PrCoTeO₆ [P3̄1c, no. 163] by ML-r²SCAN+U => density-of-states mass of conduction electrons 9 m0